A fitted model's guesses:

When Ba24VSi7O40 (I-4m2) is calculated with ML-DFT-HSE06, the predicted energy band gap is 2.93 eV.
When monoclinic C8H7N3O4 (P21/m) is calculated with ML-DFT-HSE06, the predicted energy band gap is 3.07 eV.
When C2SeO (C2/c) is calculated with ML-GW (G₀W₀@r2SCAN), the predicted energy band gap is 3.64 eV.
We ran ML-DFT-HSE06 on orthorhombic intermetallic NiOs3Al12 (Pmm2) and found that its predicted energy band gap is 0.00 eV.
We ran ML-DFT-HSE06 on cubic K3ScZn4F13 (potassium scandium zinc fluoride) (Im-3m) and found that its predicted energy band gap is 0.00 eV.
We ran ML-DFT-HSE06 on monoclinic Sr2YF7 (strontium yttrium fluoride) (P21/c) and found that its predicted energy band gap is 9.46 eV.
We ran ML-DFT-HSE06 on orthorhombic Ca5Te4Se (Immm) and found that its predicted energy band gap is 2.26 eV.
When Te8Ag2Se (Immm) is calculated with ML-DFT-HSE06, the predicted energy band gap is 0.00 eV.
When triclinic CoTa2F12 (cobalt tantalum fluoride) (P-1) is calculated with ML-DFT-HSE06, the predicted energy band gap is 4.97 eV.
We ran ML-DD-r2SCANH with spin-orbit coupling on tetragonal Ra3Pb6S2Se7 (P4/mmm) and found that its predicted energy band gap is 0.84 eV.
When rhombohedral Ir7Ga2As3 (iridium gallium arsenide) (R-3m) is calculated with ML-DFT-HSE06, the predicted energy band gap is 0.00 eV.
We ran ML-HSE06 with spin-orbit coupling on LiCd2InS4 (I-42m) and found that its predicted energy band gap is 2.65 eV.
When rhombohedral GaSiTe (R-3m) is calculated with ML-GW (G₀W₀@r2SCAN), the predicted energy band gap is 1.50 eV.
When triclinic C6H7Cl2N (P-1) is calculated with ML-DFT-HSE06, the predicted energy band gap is 3.85 eV.
We ran ML-DFT-HSE06 on trigonal CaMg2F6 (calcium magnesium fluoride) (P-31m) and found that its predicted energy band gap is 9.63 eV.
When trigonal Ba4Fe2NiO9 (barium iron nickel oxide) (P321) is calculated with ML-DFT-HSE06, the predicted energy band gap is 2.39 eV.
We ran ML-DFT-HSE06 on Li3SbSe4 (P-43m) and found that its predicted energy band gap is 2.21 eV.
When orthorhombic Li4Be2In5Cu10Te22Se (Pmm2) is calculated with ML-DFT-HSE06, the predicted energy band gap is 0.00 eV.
We ran ML-DFT-HSE06 on triclinic BaNaLiMgP2O8 (P-1) and found that its predicted energy band gap is 6.98 eV.
When monoclinic Cs3AuO (cesium gold oxide) (P21/c) is calculated with ML-DFT-HSE06, the predicted energy band gap is 1.56 eV.
When orthorhombic HgCd3O4 (mercury cadmium oxide) (Pmn21) is calculated with ML-HSEsol, the predicted energy band gap is 0.53 eV.
We ran ML-DFT-HSE06 on Mg2SnS4 (P4122) and found that its predicted energy band gap is 2.46 eV.
We ran ML-DFT-HSE06 on C14H6As6S (P1) and found that its predicted energy band gap is 2.53 eV.
When Sr5As2S2 (Pnma) is calculated with ML-evGW0, the predicted energy band gap is 2.19 eV.